AgTa0.75Nb0.25O3/KTaO3 interface grown on LaInO3(001) | an ML model of a dielectric-dependent hybrid + spin-orbit coupling (remark: this method failed a lab check) | electron barrier from AgTa0.75Nb0.25O3 into KTaO3: 0.1 eV
In0.4375Al0.5625As/In0.3125Al0.6875As0.9375Sb0.0625 interface grown on Zn0.375Cd0.625Se(001) | ML-HSE06 + spin-orbit coupling (remark: this method failed a lab check) | electron barrier from In0.4375Al0.5625As into In0.3125Al0.6875As0.9375Sb0.0625: 0.1 eV
BaMg6Ge2As2 (#9), temperature: 300 | ML-r2SCAN | isotopically pure average lattice thermal conductivity at 300 K (r2SCAN, BTE): 1.6 W/m·K
tetragonal Ca4Sb2O(001) grown on hexagonal Ru(0001), lattice match 3 | ML-r2SCAN+rVV10 (remark: this method failed a lab check) | separation work: 2.0 J m⁻²